These calculated values have been blurred a little, so none is exact.

Applied to S on O's site next to Sn on Ga's site in β-Ga2O3 (C2/m) (remark: S_O–Sn_Ga(+5) may not be converged), approximate HSE06 hybrid DFT gives the metastable (+4/+5) CTL below the CBM as about 2.88 eV.
If approximate r2SCAN meta-GGA is used for a nearest-neighbor C_O–F_O pair in monoclinic zirconium oxide, the resulting (-1/+5) CTL above the VBM is 2.0 eV.
The approximate r2SCAN meta-GGA result for the E_bind of the vacancy-impurity complex (attractive if > 0) of V_Rh-mediated Pd_Rh diffusion in metallic rhodium (Rh) (Fm3̄m, No. 225, fcc) is 0.10 eV.
Q: What is the approximate r2SCAN with HSE06 band edges Schottky barrier height for holes for LaPd5 on diamond(111) (remark: this method failed its lab check)? A: 1.83 eV.
For the valence-band edge of In₀.₂₅Ga₀.₇₅P above that of Al₀.₉₃₇₅Ga₀.₀₆₂₅As for the Ga₀.₇₅In₀.₂₅P–Ga₀.₀₆₂₅Al₀.₉₃₇₅As heterointerface grown on GaAs(001), the approximate HSE06 + SOC value is about 0.03 eV.
Checked the approximate r2SCAN meta-GGA (1 0 0) in-plane migration barrier (upper bound) for V_Al-mediated Zr_Al diffusion in aluminium oxide (Al₂O₃) (C2/m, No. 12, θ-phase, 2- charge state) and got 3.1 eV.
Approximate r2SCAN+rVV10 with HSE06 band edges valence-band edge of AlN above that of AlTaO₄ for P63mc AlN(10-10) on Pbcn AlTaO4(010): about 2.1 eV.
